All values below are estimates from a machine-learned model of what the named method would give, not calculations or measurements. Some random noise has been added.

The entry for the 1NN complex of the N interstitial with an interstitial Hf atom in germanium records the surrogate HSE06 pair binding strength (energy by which the neutral pair lies below its separate neutral constituents) as 2.6 eV.
The surrogate HSE06 number for the incremental interstitial binding energy of the complex formed when one Pd atom in an interstitial position joins the vacancy-dopant cluster Ge3V in Si (Fd-3m) (remark: all defects neutral) is 3.71 eV.
For an extra Ta atom between lattice sites added to a vacancy with one Se on neighbouring lattice sites in Si (Fd-3m) (remark: all defects neutral), we find the surrogate HSE06 binding energy of the added interstitial to be about 2.87 eV.
At the surrogate HSE06 level, the neutral complex binding energy for Cl occupying one Si site as a nearest neighbour of a single Nb interstitial in Si (Fd-3m) is about 1.8 eV.
Here the defect-pair binding energy for the first-neighbour pair formed by the O-on-Si substitution and Ca at a site normally held by Ge in SiGe (remark: all defects neutral) is given by surrogate HSE06 as about 3.9 eV.
Checked the surrogate HSE06 defect-pair binding energy for silicon with N at a site normally held by Si sitting right next to Ca substituting for Si (remark: all defects neutral) and got 2.5 eV.
In this work, the pair binding energy for the Ru_Ge substitutional defect and the La_Ge substitutional defect in adjacent positions in the SiGe (F-43m) lattice (remark: all defects neutral) at the surrogate HSE06 level is 1.3 eV.
According to surrogate HSE06, the pair stabilization energy (energy saved by combining two neutral defects into a neutral complex) for the 1NN complex of O substituting for Ge with one Sc atom in place of a host Ge atom in SiGe (F-43m) equals about 3.1 eV.
If you need the interstitial binding energy (relative to the existing neutral cluster and a distant neutral interstitial, positive if bound) for the Ag_i defect trapped by the P2V complex in Ge, surrogate HSE06 gives 3.69 eV.
The surrogate HSE06 number for the pairing energy (isolated neutral defects minus neutral pair, positive if bound) of silicon with Mn at an interstitial site sitting right next to the Mg-on-Si substitution is 2.4 eV.
Going by surrogate HSE06, the neutral-interstitial binding energy for Si containing the Ta interstitial attached to a dopant-vacancy complex of composition S4V should be 1.0 eV.
Question: For a single Al2As2V defect in Ge, what is the total binding energy (energy released on assembling the neutral cluster from isolated neutral defects) in surrogate HSE06? Answer: about 3.73 eV.
This section concerns the defect in Si made by adding the Mo interstitial to the Sb3V cluster, whose interstitial detachment energy (cost of moving the added interstitial far from the cluster, all species neutral) in surrogate HSE06 is 2.1 eV.
Property: pairwise binding energy; system: the nearest-neighbour pair of Sb substituting for Si and the Li-on-Si substitution in SiGe (F-43m) (remark: all defects neutral); surrogate HSE06 value: 1.37 eV.
